These calculated values have been blurred a little, so none is exact

compound	case	method	-1/-2 level, VBM-referenced [eV]
4H-SiC	complex of a Ge atom occupying a Si site and Mg in place of one Si atom	approximate HSE06	1.2